Task: estimate the ML-r2SCAN+rVV10 result for the (010) surface plane of C3H6NO5PZn (P2_1/c, no. 14) (from the bulk band edges).
Answer: E_vac − E_VBM 6.95 eV

Q: What does ML-r²SCAN give for the (001) surface plane of CaMoO4 (calcium molybdenum oxide) (P2/c, no. 13) (from the bulk band edges)?
A: The E_vac − E_VBM is 7.86 eV.